These calculated values have been blurred a little, so none is exact

approximate HSE06 hybrid DFT gives a vacancy–Zr defect pair (Va_Al–Zr_Al) in 2H-aluminum nitride a transition level below conduction band (+2/+1) of 5.23 eV.
approximate HSE06 hybrid DFT predicts that a vacancy–N defect pair (Va_Si–N_C) in 3C-silicon carbide has a transition level above valence band (+1/0) of 0.35 eV.
approximate HSE06 hybrid DFT gives diffusion of the Ta_Hf-Va_Hf complex in monoclinic hafnium oxide (triply negative) a migration barrier (along [0 0 1]) of 3.41 eV.
approximate HSE06 hybrid DFT predicts that Sc on Hf's site next to W on Hf's site in HfZrO4 in Pc (an ordered alloy) has a transition level above valence band (+2/+1) of -0.04 eV.
approximate HSE06 hybrid DFT predicts that Mg on Ga's site next to interstitial Be in wurtzite GaN in P63mc has a binding energy (positive if they attract) (Mg_Ga(-1) + Be_i(+2) → Mg_Ga–Be_i(+1)) of 1.53 eV.
approximate HSE06 hybrid DFT predicts that a Na–Au defect pair (Na_i–Au_Si) in diamond cubic silicon has a transition level above valence band (0/-1) of 0.62 eV.
approximate HSE06 hybrid DFT predicts that N on O's site next to interstitial F in alpha-quartz SiO2 in P3221 (remark: N_O–F_i can rearrange into a lower defect; F_i can rearrange into a lower defect) has a binding energy (positive if they attract) (N_O(0) + F_i(0) → N_O–F_i(0)) of 2.89 eV.